Machine-learning estimates, not calculations

formula; symmetry; case; functional; remark; result
silicon; -; Ge_Si-Be_i complex; ML-predicted HSE06; -; binding energy of the +2 complex -0.04 eV
monoclinic HfO2; -; Te occupying one O site directly beside substitutional B on the Hf site; ML-HSE06; -; binding energy (Fermi level at the conduction band's bottom) 2.02 eV
α-quartz SiO2; P3221; K_Si-V_Si complex; ML-predicted HSE06; -; fixed-charge binding energy for K_Si(-3) + v_Si(-1) → K_Si–v_Si(-4) 2.28 eV
β-Ga2O3; -; Mn on Ga's site next to Sb on Ga's site; surrogate HSE06; shallow levels aren't counted; +3/+2 charge-state transition energy above the VBM 1.01 eV
cubic BN; -; O in place of one N atom next to Sc in place of one B atom; surrogate HSE06; shallow levels aren't counted; ε(0/-1) referenced to the valence band edge 4.87 eV
zinc-blende GaAs; -; Ta substituting for Ga beside a Sb atom occupying a Ga site; estimated HSE06; -; binding energy (positive if they attract) (Fermi level at mid-gap) -0.11 eV
In0.5Ga0.5As, with In and Ga in alternate (001) planes (the real alloy is mostly random); -; nearest-neighbor pair of an extra, interstitial Fe atom and an In vacancy; ML-predicted HSE06; -; binding energy (positive if they attract) (Fermi level at the conduction band's bottom) 1.53 eV
fluorite CaF2; -; complex of substitutional Hf on the Ca sublattice and interstitial Na; estimated HSE06; -; binding energy (positive if they attract) (Hf_Ca(+2) + Na_i(+1) → Hf_Ca–Na_i(+3)) -0.66 eV
monoclinic ZrO2; -; Se_O–V_O complex in charge state 0; ML-r2SCAN; -; diffusion barrier 2.81 eV
rutile SnO2; -; Ag on Sn's site next to N on O's site; ML-HSE06; shallow levels aren't counted; charge transition level (0/-1) below the conduction band minimum 0.93 eV
zinc-blende GaP; -; nearest-neighbour configuration of the Be-on-Ga substitution and Mo substituting for Ga; ML-predicted HSE06; -; equilibrium binding energy at the valence band's top 0.64 eV
α-Al2O3; -; Sn on the Al sublattice directly beside Ge occupying one Al site; ML-HSE06; -; charge-conserving binding energy for Ge_Al(-3) + Sn_Al(-1) → Ge_Al–Sn_Al(-4) -0.19 eV